Neural-network predictions for known or invented materials:

1. monoclinic CsO12P3Th2 in C2/c, neutral point defect V_O, O-rich: ML-PBEsol formation enthalpy 4.57 eV
2. cubic Ga7Ni6O16 in I-43d, (321) face: ML-RPBE oxygen adsorption energy calculated with the RPBE functional 1.49 eV